Surrogate-model predictions

Compound, Symmetry, Case, Method, Remark, (1-/2-) thermodynamic transition level above the valence band edge [eV]
monoclinic HfO2, P21/c, "Sn on Hf's site next to interstitial vanadium (V, which isn't a vacancy)", estimated HSE06, shallow levels aren't counted, 4.71